Estimated by a model fitted to DFT

R-3m CaCN2(01-12) with an I4/mcm TiSb2(101) overlayer by estimated r²SCAN+rVV10 (remark: this method failed a lab check: work of separation) -> work of separation 0.9 J/m²
P42/mnm GeO2(100) with a P4/nmm NdOCl(001) overlayer by estimated r²SCAN+rVV10 -> work of separation 0.4 J/m²
Fm-3m Th(100) with a P63/mcm Nb5N6(10-12) overlayer by estimated r²SCAN+rVV10 -> work of separation 3 J/m²
Pbam Ti9Se2(010) with a P213 PtAl(110) overlayer by estimated r²SCAN+rVV10 -> work of separation 2.5 J/m²
B-terminated VB2(0001) with a CuZn(110) overlayer by estimated r²SCAN+rVV10 (remark: this method has passed no lab check, and failed one on pairs that react) -> work of separation 3.1 J/m²
Fm-3m Rb2Te(111) with a Pm-3m MgAg(111) overlayer by estimated r²SCAN+rVV10 (remark: this method failed a lab check: work of separation) -> work of separation 0.5 J/m²
F-43m CdSe(110) with a P63/mmc Zr(10-11) overlayer by estimated r²SCAN+rVV10 (remark: this method failed a lab check: work of separation) -> work of separation 2.3 J/m²
I41/a CaWO4(101) with a Fm-3m RbCl(100) overlayer by estimated r²SCAN+rVV10 -> work of separation 0.5 J/m²
Fm-3m ThO2(111) with a Pnma CoB(001) overlayer by estimated r²SCAN+rVV10 (remark: this method failed a lab check: work of separation) -> work of separation 1.3 J/m²
Im-3m Cs(111) with a R-3m Sb(0001) overlayer by estimated r²SCAN+rVV10 -> work of separation 0.5 J/m²
Pmmn Cu3Sn(100) with a P63/mmc Pm(0001) overlayer by estimated r²SCAN+rVV10 -> work of separation 2.6 J/m²
Fm-3m NiSi2(110) on Pbca HfO2(010) by estimated r²SCAN+rVV10 (remark: this method failed a lab check: work of separation) -> work of separation 1.1 J/m²
Pbca HfO2(010) with a P21 HfZrO4(001) [ferroelectric hafnia (100)] overlayer by estimated r²SCAN+rVV10 -> work of separation 3.8 J/m²
P6/mmm TaB2(0001) with a P6/mmm FeSn(0001) overlayer by estimated r²SCAN+rVV10 -> work of separation 4.7 J/m²
P63/mmc Al5C3N(0001) with a Fm-3m TbAs(100) overlayer by estimated r²SCAN+rVV10 (remark: this method failed a lab check: work of separation) -> work of separation 0.7 J/m²
P4/mmm MnPt(001) on Pm-3m TiTc(100) by estimated r²SCAN+rVV10 -> work of separation 4.8 J/m²